C20H22I4O6 (P-1) was studied in ML-r²SCAN+rVV10, where its energy of formation equals -0.2 eV/atom.

BaCa2Ga2Sm2 (R-3m) was studied in ML-DFT (r2SCAN), where its energy of formation equals -0.3 eV/atom.

Within ML-DFT (r2SCAN), MnSiLaSe (I4/m) is found to have an energy of formation of -1.2 eV/atom.

Within ML-DFT (r2SCAN), TbFeAl4 (Pmma) is found to have an energy of formation of -0.4 eV/atom.

Within ML-r²SCAN+rVV10, Na2La4P3O2 (P4mm) is found to have an energy of formation of -2.0 eV/atom.

Within ML-DFT (r2SCAN), YPtSi (P4/nmm) is found to have an energy of formation of -1.2 eV/atom.

Within ML-DFT (r2SCAN), Co5IrGa6 (Cmmm) is found to have an energy of formation of -0.2 eV/atom.

Within ML-DFT (r2SCAN), Ca6In2N (Fm-3m) is found to have an energy of formation of -0.6 eV/atom.

Ba2GeTe3PS3 (P1) was studied in ML-r²SCAN+rVV10, where its energy of formation equals -1.1 eV/atom.

Within ML-r²SCAN+rVV10, Y8SiSn2Te4Se (Cmcm) is found to have an energy of formation of -1.5 eV/atom.

MgP2O6 (I41/amd) was studied in ML-hybrid DFT (HSE06), where its energy of formation equals -2.4 eV/atom.

HgBaSe2 (Ibam) was studied in ML-DFT (r2SCAN), where its energy of formation equals -1.3 eV/atom.

Within ML-DFT (r2SCAN), Sc3O3N (P21/m) is found to have an energy of formation of -3.3 eV/atom.

Within ML-DFT (r2SCAN), HfV3Sn2As2 (P3m1) is found to have an energy of formation of -0.5 eV/atom.

Mg9Al3InCu17 (P-4m2) was studied in ML-DFT (r2SCAN), where its energy of formation equals -0.1 eV/atom.

Within ML-r²SCAN+rVV10, Co2V4Te13 (C2/m) is found to have an energy of formation of -0.3 eV/atom.